Estimated by a model fitted to DFT

At the surrogate HSE06 level, the As_O-C_Ti pair in anatase TiO2 (I41/amd) shows a binding energy with pair and constituents neutral of 1.93 eV. According to surrogate HSE06, a complex of a single Na atom replacing Mo and Lu occupying one Mo site at nearest-neighbour separation in molybdenite (MoS2) (P63/mmc) has a reaction energy gain for Lu_Mo(-1) + Na_Mo(-2) → Lu_Mo–Na_Mo(-3) of -0.35 eV. At the ML-HSE06 level, a nearest-neighbor pair of a Si_Hf substitution and iron in place of one hafnium atom in ferroelectric orthorhombic HfO2 shows a binding energy (positive if they attract) (Fe_Hf(+1) + Si_Hf(+1) → Fe_Hf–Si_Hf(+2)) of 0.16 eV. According to surrogate r2SCAN, diffusing P interstitials [+1] in 3C-SiC has a migration enthalpy of 1.94 eV. At the ML-predicted HSE06 level, Cu at a site normally held by Ga as a nearest neighbour of an extra H atom between lattice sites in In0.5Ga0.5As, with In and Ga in alternate (001) planes (the real alloy is mostly random) shows a binding energy (Fermi level at the valence band's top) of 0.79 eV. At the ML-HSE06 level, the +2 state of diffusing Sr interstitials in HfSiO4 (I41/amd) (zircon-type) shows a long-range migration barrier of 0.47 eV. According to surrogate HSE06, the C_Ti-Mg_Ti complex in tetragonal SrTiO3 (remark: shallow levels aren't counted) has an energy of the 0/-2 transition above the valence band top of 0.92 eV. According to estimated r2SCAN, vanadium interstitial migration in cuprite red copper oxide (No. 224) (q=+3) has a migration barrier of 0.63 eV.